cubic PbTe (100)/γ-Ca2GeO4 (010) interface by ML-r2SCAN+rVV10 with HSE06 band edges => band offset CBM(PbTe) − CBM(Ca2GeO4) -1.91 eV
HfO2 (010) (Pbca)/orthorhombic PdF4 (100) interface by ML-r2SCAN+rVV10 with HSE06 band edges => band offset CBM(HfO2) − CBM(PdF4) 3.42 eV
cubic AlAs (110)/rhombohedral NaHoS2 (10-14) interface by ML-r2SCAN+rVV10 with HSE06 band edges (remark: 4f levels left out) => band offset CBM(AlAs) − CBM(NaHoS2) 0.27 eV
cubic ZnSe (110)/trigonal Mg3Nb6O11 (10-10) interface by ML-r2SCAN+rVV10 with HSE06 band edges => band offset CBM(ZnSe) − CBM(Mg3Nb6O11) -0.08 eV
antiferroelectric PbZrO3 (001)/orthorhombic perovskite BaTiO3 (100) interface by ML-r2SCAN+rVV10 with HSE06 band edges => band offset CBM(PbZrO3) − CBM(BaTiO3) 0.73 eV
β-SiB3 (110)/cubic BaSnO3 (110) interface by ML-r2SCAN+rVV10 with HSE06 band edges => band offset CBM(SiB3) − CBM(BaSnO3) 1.88 eV
cubic Mg2Si (110)/B3 BeTe (100) interface by ML-r2SCAN+rVV10 with HSE06 band edges => band offset CBM(Mg2Si) − CBM(BeTe) -1.32 eV
Fd-3m ZnAl2S4(110) on Pnma Ca3AsN(100) by ML-r2SCAN+rVV10 with HSE06 band edges => band offset CBM(ZnAl2S4) − CBM(Ca3AsN) -0.93 eV